- triclinic Sb2O(SeO4)(TeO3) in P-1, #2: ML-r2SCAN shifted to the HSE06 gap Abbe's number 25.2